Formula & Symmetry & Functional & Saturation magnetization [T] \\
\hline
Ba3SrFe4S12 & Pnma & ML-r2SCAN & 0.003 \\
FeHfTiS5 & P21/c & ML-HSE06+D3 & 0.000 \\
MnRb2CsO4 & I-42m & ML-r2SCAN+U & 0.095 \\
ordered Ta0.5Nb0.5MnV2S6 & P3m1 & ML-r2SCAN+rVV10 & 0.077 \\